Compound & Symmetry & System & Functional & Remark & Result \\
\hline
ScTi4C5 & Immm & (010) surface & an ML model of the study of adsorption in HSE06 (starting from r²SCAN's structures) & - & adsorption energy of Cl by HSE06 -1.4 eV \\
Y$_2$In/Si(111) Schottky junction & - & - & ML-r²SCAN & - & interface energy -0.3 J/m² \\
rhombohedral BaZrO$_3$ (barium zirconate) & R-3c & Nb$_{\mathrm{Zr}}$ defect & ML-HSE & further charges may be stable & transition level above valence band (+1/0) 3.8 eV \\
monoclinic Hg3 S1 Se2 & Cc & - & ML-r²SCAN & - & mean lattice thermal conductivity with one isotope of each element at 300 K by the Boltzmann equation in r2SCAN 0.4 W/(m K) \\
Ag2InTe3 & Imm2 & - & ML-HSE & - & estimated band gap 0.0 eV \\
Pnma Ni2Si(100) on P21/m ZrS3(001) & - & - & ML-r²SCAN+rVV10 & this method failed a lab check & work of separation 1.6 J/m² \\
tetragonal Cd2 Cu1 S4 Y1 & I-42m & Cu$_{\mathrm{Cd}}$ defect & ML-DD-RSH-CAM & further charges may be stable & transition level above valence band (+1/0) 0.9 eV \\
orthorhombic Ba1 Cr1 O4 Y1 & Pnma & Y hopping between interstitial positions, ion charge: 2, path: the easiest & ML-HSE06 on a learned potential's paths & - & migration barrier 1.5 eV \\
crystalline HfMoC$_2$ on top of amorphous HfO$_2$ & - & - & ML-r²SCAN & a learned potential made the glass; this method failed a lab check & effective work function 4.1 eV \\
triclinic As2 H2 O6 U1 & P1 & - & ML-HSE & - & estimated band gap 3.7 eV \\
tetragonal Li2 S2 Zn1 & P4$_2$/nmc & - & ML-HSE06+D3 & - & estimated band gap 3.8 eV \\
monoclinic Al1 Cr14 Mg7 O40 Sc7 & Cc & - & ML-r²SCAN+U & without LO-TO splitting & highest zone-center phonon frequency 714 cm-1 \\
tetragonal PbTiO$_3$(100)/tetragonal HgCdTe$_2$(100) [zincblende (110)] interface & - & - & ML-r²SCAN+rVV10 & this method failed a lab check & work of separation 0.4 J/m² \\
a-Hf$_{0.81}$P$_{0.1}$Al$_{0.09}$O$_2$ & - & - & ML-r²SCAN+rVV10 & a learned potential made the glass & formation energy -3.6 eV/atom \\
orthorhombic SiS$_2$(110)/cubic Cu$_3$VS$_4$(110) & - & - & ML-r²SCAN+rVV10 with HSE06 band edges & - & valence offset (film less substrate) -2.3 eV \\
a-Ge$_{0.48}$Te$_{0.29}$Se$_{0.23}$ & - & - & ML-r²SCAN+rVV10 & a learned potential made the glass & density 5.2 g/cm³ \\